Estimated by a model fitted to DFT

β-Ga2O3, S substituting for O adjacent to substitutional Mo on the Ga site
functional: ML-predicted HSE06
remark: shallow levels aren't counted
CBM-referenced depth of ε(+6/+5): 3.7 eV